Surrogate-model predictions

β-Si3N4, Ge on Si's site next to interstitial Li by surrogate HSE06 => defect-pair binding energy for Ge_Si(0) + Li_i(-1) → Ge_Si–Li_i(-1) 1.98 eV
HfO2, Cu_int carrying total charge -1, polar orthorhombic by ML-estimated r2SCAN => kinetic barrier to long-range diffusion 1.17 eV